compound & space group & case & theory & ionization potential (IP) [eV] \\
\hline
Ca₂Cs₃F₇ & P4/mmm & (110) surface plane & ML-r2SCAN & 6.9 \\